- Nb6PtGa (Pm-3): ML-DFT-r2SCAN formation energy from the elements -0.35 eV/atom
- (0001)-oriented P2Se2S surface (R-3m, rhombohedral), from the bulk band edges: ML-DFT-HSE06 ionization potential 5.26 eV
- Li2ZnCl4 (lithium tetrachlorozincate) (Pna2_1, orthorhombic): ML-DFT-HSE06 high-frequency dielectric constant 2.67
- Si(110)–BaGe interface, with H segregated at the interface: ML-DFT-r2SCAN interfacial energy 0.41 J/m2
- Mg15BeS16 (Im-3m, cubic): ML-DFT-r2SCAN r2SCAN high-frequency relative permittivity 5.05
- amorphous Sc0.6Nb0.4O1.9 on 4H-SiC: ML-r2SCAN with hybrid band edges (remark: a learned potential made the glass; this method failed a lab check) conduction-edge offset (Sc0.6Nb0.4O1.9 relative to 4H-SiC) -0.05 eV
- Sc13Hf16Mg30 (P-3m1, trigonal): ML-DFT-r2SCAN compression modulus 61 GPa
- Ti3CAs (Cmcm, orthorhombic): ML-DFT-r2SCAN plasma energy 3.06 eV
- junction between In0.4375Ga0.5625As0.9375Sb0.0625 and InGaAs (In content 43.75%) (substrate: GaAs(001)): ML-HSE06 + SOC (remark: this method failed a lab check) VBO (In0.4375Ga0.5625As0.9375Sb0.0625 relative to In0.4375Ga0.5625As) 0.12 eV
- melt-quenched amorphous (Ta2O5)0.639(PbO)0.361: ML-r2SCAN+rVV10 (remark: a learned potential made the glass) Young's modulus of elasticity 69 GPa
- KScO2 (R-3m, rhombohedral): ML-r2SCAN+U shear modulus μ 70 GPa
- BiCo3O8 (P4_1, tetragonal), oxygen vacancy migration, ion charge: 2, path: the easiest: ML-r2SCAN+U on a learned potential's paths barrier height for migration 1.33 eV
- Nb3GaCo4Sn4 (Cmm2): ML-DFT-r2SCAN plasma energy 1.43 eV
- junction between In0.25Ga0.75As0.25P0.75 and GaAs (substrate: ZnSe(001)): ML-HSE06 + SOC (remark: this method failed a lab check) CBO (GaAs relative to In0.25Ga0.75As0.25P0.75) -0.17 eV
- ZnO(0001)–Sm interface: ML-r2SCAN with HSE06 band edges (remark: this method failed a lab check; 4f levels left out) Schottky barrier Φ_n 0.01 eV
- crystalline Nb3Al–ZrO2 interface, with 2 interfacial O atoms per nm²: ML-DFT-r2SCAN (remark: a learned potential made the glass; this method failed a lab check) WF_eff 3.73 eV
- P42/nmc HfO2(100) on Fd-3m Gd2Sn2O7(110), fit 2: ML-r2SCAN+rVV10 with HSE06 band edges (remark: 4f levels left out) VBO (HfO2 relative to Gd2Sn2O7) 0.33 eV
- AgPO2 (C2, monoclinic), at 300 K: ML-DFT-r2SCAN k_L (no isotope scattering) 1.48 W m-1 K-1
- RbGeBr3 (R3c): ML-r2SCAN+rVV10 electron effective mass 0.43 mₑ
- LiWPtCu (R3m): ML-DFT-r2SCAN shear modulus μ 70 GPa
- Sr4InN (Cmcm), (130) surface: ML-DFT-r2SCAN E_vac − E_F 2.66 eV
- 4H-SiC(0001)–Hf3Si2 interface: ML-DFT-r2SCAN interfacial energy 1.83 J/m2
- Ba5Sr5Pd8Au2 (I4, tetragonal): ML-DFT-r2SCAN shear modulus μ 16.2 GPa
- Nb3Re3BiB4C (I23, cubic): ML-DFT-r2SCAN compression modulus 254 GPa
- AgTiO(VO4) (C2/c, monoclinic), (1 3 0) slab, from the bulk band edges: ML-DFT-HSE06 ionization potential 7.69 eV
- Sr(111) on B-ended TaB2(0001) (aluminium diboride structure): ML-r2SCAN+rVV10 (remark: this method failed a lab check) interfacial work of separation 2.76 J/m2
- Ba2Zn3In5 (P-4m2, tetragonal): ML-DFT-HSE06 predicted band gap 0.00 eV
- Bi in Cu at 900 K: ML-DFT-r2SCAN ΔG_seg at grain boundaries -1.00 eV
- (01-12)-oriented Co7Ni surface (R-3m, rhombohedral): ML-DFT-r2SCAN γ_surf 2.54 J/m2
- melt-quenched amorphous (Bi2O3)0.64(Nb2O5)0.25(Al2O3)0.11: ML-r2SCAN+rVV10 (remark: a learned potential made the glass) ΔE_f -2.02 eV/atom
- FePd(001)/SrS(100) interface: ML-r2SCAN+rVV10 (remark: this method failed a lab check) interfacial work of separation 1.11 J/m2
- Ag2BeSnS4 (I-42m), Ag on Be's site, in the growth that favours it most: ML-r2SCAN with HSE06 band edges (remark: further charges may be stable) formation energy ΔE_f with the Fermi level at the center of the bandgap 0.26 eV